Estimates for ideal, clean interfaces

We ran estimated r2SCAN+rVV10 on cubic TiW (100) [bcc (100)] on cubic CoAl (110) and found that its work of separation is 3.87 J/m².
We ran estimated r2SCAN+rVV10 on hexagonal MnAs (101̄0) on monoclinic ZrTe₃ (001) and found that its work of separation is 0.46 J/m².
When tetragonal ZrS (001) on orthorhombic HfSi (001) is calculated with estimated r2SCAN+rVV10, the work of separation is 1.49 J/m².
When I4/mmm Hf3Te2(001) on Fm-3m Ba2MgWO6(100) is calculated with estimated r2SCAN+rVV10 (remark: this method failed a lab check: work of separation), the work of separation is 0.4 J/m².